Surrogate-model predictions

4H-SiC, complex formed by an interstitial vanadium atom and vanadium on the Si site by ML-predicted DFT-HSE06 => binding energy (energy cost of separating the pair) for neutral pair from neutral constituents 2.12 eV